W$_{0.67}$Sn$_{0.18}$Ge$_{0.15}$O$_{2.67}$ glass by ML-r2SCAN (remark: a learned potential made the glass) -> static dielectric constant 9.7